Formula, Space group, Functional, Effective hole mass for density of states calculations [m0]
triclinic B₁₇H₁₉N, "P1̄, #2", ML-r2SCAN+rVV10, 12
monoclinic Na₂In₂SeS₃, "C2, #5", ML-r2SCAN+rVV10, 1.3
orthorhombic TlSr₂BiS₅, "Cmc2₁, #36", ML-r2SCAN+rVV10, 1.3
orthorhombic K₂AlI₃, "Immm, #71", ML-r2SCAN+rVV10, 4
rhombohedral Mn₂CaTa₂O₈, "R3̄m, #166", ML-r2SCAN, 10
orthorhombic Fe₄Te₃Pt₃S₉O₉, "Pnma, #62", ML-r2SCAN+U, 6
trigonal SrMg₂P₂, "P3̄m1, #164", ML-r2SCAN+rVV10, 1.3
triclinic C₈H₁₄Cl₂O₁₀, "P1̄, #2", ML-r2SCAN+rVV10, 13
monoclinic MnNbO₄, "Cm, #8", ML-r2SCAN+U, 3.8
tetragonal K₂AgSbSe₄, "I4̄2m, #121", ML-r2SCAN+rVV10, 1.8
monoclinic Sr₁₀Ca₅W₂Mo₃O₃₀, "C2/m, #12", ML-r2SCAN, 8
N22H4F8O2, P-1, ML-r2SCAN+rVV10, 14
orthorhombic dimanganese silicate, "Pbam, #55", ML-r2SCAN+U, 4
monoclinic Tl₂ThF₄Cl₂, "C2/m, #12", ML-r2SCAN+rVV10, 3.7
tetragonal ZnInSb₄Br₃O₇, "I4mm, #107", ML-r2SCAN+rVV10, 2.4
KHMnO2, C2/m, ML-r2SCAN+U, 13
monoclinic KThTcN₄, "P2₁/m, #11", ML-r2SCAN, 9
triclinic C₇H₁₁ClN₂O₂S, "P1̄, #2", ML-r2SCAN+rVV10, 8
orthorhombic Be₃HgSe₄, "Pmn2₁, #31", ML-r2SCAN+rVV10, 1.2
C14H24Cu2O18, P-1, ML-r2SCAN+rVV10, 10
monoclinic C₄H₅O₂N₃, "P2₁, #4", ML-r2SCAN+rVV10, 7
Li4NBr, R-3m, ML-r2SCAN, 5
tetragonal Cs₆Li₉W₅N₁₅, "I4/m, #87", ML-r2SCAN, 5
orthorhombic Sc₂SnSe₄, "Cmcm, #63", ML-r2SCAN, 0.7
orthorhombic BeZn₇Br₈Cl₈, "Amm2, #38", ML-r2SCAN+rVV10, 3.6
trigonal Cs₃AgMo₂S₈, "P3̄m1, #164", ML-r2SCAN+rVV10, 6
Li3SrAlO4, P-1, ML-r2SCAN+rVV10, 6
triclinic K₈MgZn₇F₂₄, "P1, #1", ML-r2SCAN+U, 6
rhombohedral Ra₂AcLaO₆, "R3̄, #148", ML-r2SCAN, 6
tetragonal AgMg₂InTe₄, "I4̄2m, #121", ML-r2SCAN+rVV10, 1.8
Sr3As2O8, P21/c, ML-r2SCAN+rVV10, 10
monoclinic S₄H₃KN₂O₄, "C2/c, #15", ML-r2SCAN+rVV10, 9